Estimates from a network trained on simulations for real and hypothetical materials (not calculations)

We ran ML-hybrid DFT (HSE06) on monoclinic Na3Y2ScTe6 (space group No. 12) and found that its high-frequency dielectric constant is 6.6.

When cubic Mn3As7O13Cl (space group No. 219) is calculated with ML-r2SCAN+U, the effective mass of electrons is 1.7 m₀.